Surrogate-model predictions

surrogate r2SCAN+rVV10 predicts that the AuCu3-type TmIn₃(110)/monoclinic ZrS₃(001) interface (remark: this method failed a lab check: work of separation) has a work of separation W_sep of 1.4 J m-2.
surrogate r2SCAN+rVV10 predicts that the MoSi2-type TaNi₂(001)/cubic Lu₂Ti₂O₇(100) interface (remark: this method failed a lab check: work of separation) has a work of separation W_sep of 1.4 J m-2.